ML estimates for possibly hypothetical materials.

Calculations on Zr2PdTi3 (space group P6/mmm) with ML-r2SCAN meta-GGA yield an elastic constant (C13) of 87 GPa.
With ML-r²SCAN+rVV10, we obtain for Hf2RuS2 (space group I4/mmm) a states at Fermi level of 0.386 per eV per atom.